Approximate values from a learned model (not simulated directly):

Crystal & Symmetry & Method & Result \\
\hline
tetragonal HfGe$_2$ & I4$_1$/amd, no. 141 & ML-DFT-r2SCAN & DOS at the Fermi level 0.29 per eV per atom \\
rhombohedral NaGaGeO$_4$ & R3, no. 146 & ML-DFT-r2SCAN & vibrational Helmholtz free energy at 50 K 69 meV/atom \\
orthorhombic LaYCoCu & Amm2, no. 38 & ML-DFT-r2SCAN & visible light transmittance of a 10 nm film 26 % \\
La2Au4Si3Sn & P4mm & ML-DFT-r2SCAN & resistivity–mean free path product (ρλ) 20 ×10⁻¹⁶ Ω m² \\
cubic LaMn$_3$H & Pm$\bar{3}$m, no. 221 & ML-DFT-r2SCAN & absolute spin polarisation at the Fermi level 1 % \\
La3Y & C2/m & ML-DFT-r2SCAN & DOS at the Fermi level 1.3 per eV per atom \\
tetragonal Rb$_2$SrCaAs$_2$ & P$\bar{4}$m2, no. 115 & ML-r²SCAN+rVV10 & electron mass parallel to the c-axis 0.27 m_e \\
triclinic Sc$_8$Ta$_3$Ti$_4$Pt$_{15}$ & P1, no. 1 & ML-DFT-r2SCAN & tensile modulus 170 GPa \\